Crystal & Symmetry & Case & Theory & E$_f$ [eV] \\
\hline
Ac$_3$TaS$_7$ & C222$_1$ & neutral sulfur vacancy defect, S-rich conditions & ML-r2SCAN meta-GGA & 2.97 \\
Ho$_3$Pt$_2$Ga$_9$ & Immm & neutral gallium vacancy defect, Ga-rich conditions & ML-r2SCAN meta-GGA & 0.85 \\
Co15Au5N4 & P-3m1 & neutral N vacancy, N-rich & ML-r2SCAN meta-GGA & 0.66 \\
Zn2Rh & I4/mmm & neutral Zn vacancy, Zn-rich & ML-r2SCAN meta-GGA & 1.27 \\